Pt(001) on Mo2C(111) (ζ-Fe2N structure) / ML-r²SCAN+rVV10 (remark: this method failed a lab check) / work of separation 4.45 J/m²
Cd(0001) on BeO(10−10) (wurtzite structure) / ML-r²SCAN+rVV10 (remark: this method failed a lab check) / work of separation 0.41 J/m²
Cu (001) coating on C54-structured TiSi$_2$ (111) / ML-r²SCAN+rVV10 (remark: this method failed a lab check) / work of separation 2.86 J/m²
In (101) coating on CaWO$_4$ (001) / ML-r²SCAN+rVV10 (remark: this method failed a lab check) / work of separation 0.33 J/m²